Learned estimates of DFT results for real and hypothetical materials

ML-r2SCAN with hybrid band edges gives the Gd$_{0.7}$Ga$_{0.3}$O$_{0.91}$N$_{0.39}$–InP interface (remark: a learned potential made the glass; this method failed a lab check) a conduction-edge offset (Gd$_{0.7}$Ga$_{0.3}$O$_{0.91}$N$_{0.39}$ minus InP) of 1.6 eV.

ML-r2SCAN with hybrid band edges gives the Sr$_{0.6}$Y$_{0.4}$O$_{1.2}$–4H-SiC interface (remark: a learned potential made the glass; this method failed a lab check) a conduction-edge offset (Sr$_{0.6}$Y$_{0.4}$O$_{1.2}$ minus 4H-SiC) of -0.5 eV.

ML-r2SCAN with hybrid band edges gives the Ta$_{0.6}$Mg$_{0.4}$S$_{1.9}$–Si interface (remark: a learned potential made the glass; this method failed a lab check) a conduction-edge offset (Ta$_{0.6}$Mg$_{0.4}$S$_{1.9}$ minus Si) of 0.9 eV.

ML-r2SCAN with hybrid band edges gives the Lu$_{0.8}$Ge$_{0.2}$O$_{1.6}$–4H-SiC interface (remark: a learned potential made the glass; this method failed a lab check) a conduction-edge offset (Lu$_{0.8}$Ge$_{0.2}$O$_{1.6}$ minus 4H-SiC) of 0.2 eV.

ML-r2SCAN with hybrid band edges gives the Y$_{2}$O$_{3}$–Ge interface (remark: a learned potential made the glass; this method failed a lab check) a conduction-edge offset (Y$_{2}$O$_{3}$ minus Ge) of 2.4 eV.

ML-r2SCAN with hybrid band edges predicts that the La$_{0.9}$Y$_{0.1}$O$_{1.5}$–GaN interface (remark: a learned potential made the glass; this method failed a lab check) has a conduction-edge offset (La$_{0.9}$Y$_{0.1}$O$_{1.5}$ minus GaN) of 1.7 eV.

ML-r2SCAN with hybrid band edges predicts that the Ta$_{0.6}$Al$_{0.4}$O$_{2.1}$–SiGe$_{3}$ interface (remark: a learned potential made the glass; this method failed a lab check) has a conduction-edge offset (Ta$_{0.6}$Al$_{0.4}$O$_{2.1}$ minus SiGe$_{3}$) of 1.6 eV.

ML-r2SCAN with hybrid band edges gives the Ir$_{2}$In$_{2}$O$_{7}$–GaN interface (remark: a learned potential made the glass; this method failed a lab check) a conduction-edge offset (Ir$_{2}$In$_{2}$O$_{7}$ minus GaN) of 0.0 eV.

ML-r2SCAN with hybrid band edges gives the Be$_{0.6}$Zr$_{0.4}$O$_{1.4}$–GaN interface (remark: a learned potential made the glass; this method failed a lab check) a conduction-edge offset (Be$_{0.6}$Zr$_{0.4}$O$_{1.4}$ minus GaN) of 1.9 eV.

ML-r2SCAN with hybrid band edges predicts that the Hf$_{0.6}$Zn$_{0.4}$O$_{0.97}$N$_{0.42}$–GaN interface (remark: a learned potential made the glass; this method failed a lab check) has a conduction-edge offset (Hf$_{0.6}$Zn$_{0.4}$O$_{0.97}$N$_{0.42}$ minus GaN) of 0.8 eV.

ML-r2SCAN with hybrid band edges gives the Sr$_{0.6}$Zr$_{0.4}$O$_{1.4}$–GaN interface (remark: a learned potential made the glass; this method failed a lab check) a conduction-edge offset (Sr$_{0.6}$Zr$_{0.4}$O$_{1.4}$ minus GaN) of 1.7 eV.

ML-r2SCAN with hybrid band edges predicts that amorphous Hf0.9Sc0.1O1.95 on GaN (remark: a learned potential made the glass; this method failed a lab check) has a conduction-edge offset (Hf$_{0.9}$Sc$_{0.1}$O$_{1.95}$ minus GaN) of 1.9 eV.

ML-r2SCAN with hybrid band edges predicts that the Ti$_{0.8}$Al$_{0.2}$O$_{1.9}$–GaN interface (remark: a learned potential made the glass; this method failed a lab check) has a conduction-edge offset (Ti$_{0.8}$Al$_{0.2}$O$_{1.9}$ minus GaN) of 0.8 eV.

ML-r2SCAN with hybrid band edges gives the Sc$_{2}$Zr$_{2}$O$_{7}$–ML MoS$_{2}$ interface (remark: a learned potential made the glass; this method failed a lab check) a conduction-edge offset (Sc$_{2}$Zr$_{2}$O$_{7}$ minus MoS$_{2}$) of 2.3 eV.

ML-r2SCAN with hybrid band edges predicts that the Sn$_{0.6}$Si$_{0.4}$O$_{2}$–SiGe$_{3}$ interface (remark: a learned potential made the glass; this method failed a lab check) has a conduction-edge offset (Sn$_{0.6}$Si$_{0.4}$O$_{2}$ minus SiGe$_{3}$) of 0.1 eV.

ML-r2SCAN with hybrid band edges predicts that amorphous Ta0.7La0.3O1.34N0.57 on monolayer WS2 (remark: a learned potential made the glass; this method failed a lab check) has a conduction-edge offset (Ta$_{0.7}$La$_{0.3}$O$_{1.34}$N$_{0.57}$ minus WS$_{2}$) of 1.2 eV.